Machine-learning estimates, not calculations

a Cu6Sn5(100)/KH(110) stack was studied in ML-estimated r²SCAN+rVV10 (remark: this method failed a lab check: work of separation), where its interfacial work of separation equals 0.91 J/m2.